Machine-learning estimates, not calculations

| formula | method | remark | work of separation [J/m²] |
|---|---|---|---|
| TbAs(100)/SrHg(111) interface | ML-estimated r2SCAN+rVV10 | - | 1.14 |
| Cr$_2$AlC(10$\bar{1}$0)/RbLuO$_2$(10$\bar{1}$4) interface | ML-estimated r2SCAN+rVV10 | this method failed a lab check: work of separation | 0.73 |
| Fm-3m Ag(111) on R-3c InF3(10-14) | ML-estimated r2SCAN+rVV10 | this method failed a lab check: work of separation | 0.77 |
| Pd$_{16}$S$_7$(110)/ScPt(110) interface | ML-estimated r2SCAN+rVV10 | - | 3.2 |
| Im-3m W(100) on I41md NbAs(001) | ML-estimated r2SCAN+rVV10 | - | 5 |
| Pd$_2$Ge(10$\bar{1}$0)/In(110) interface | ML-estimated r2SCAN+rVV10 | - | 2.36 |
| FeAs$_2$(101)/InP(100) interface | ML-estimated r2SCAN+rVV10 | - | 2.08 |
| HfSi(210)/Cu(110) interface | ML-estimated r2SCAN+rVV10 | - | 2.94 |
| BaNbO$_3$(100)/tetragonal ZrO$_2$(001) interface | ML-estimated r2SCAN+rVV10 | this method failed a lab check: work of separation | 1.28 |
| ScAl$_3$(110)/tetragonal GeO$_2$(110) interface | ML-estimated r2SCAN+rVV10 | this method failed a lab check: work of separation | 1.97 |
| Fm-3m Co2MnSn(110) on Pnma AlO2H(100) | ML-estimated r2SCAN+rVV10 | this method failed a lab check: work of separation | 0.69 |
| IrGe(011)/TlInTe$_2$(100) interface | ML-estimated r2SCAN+rVV10 | this method failed a lab check: work of separation | 0.79 |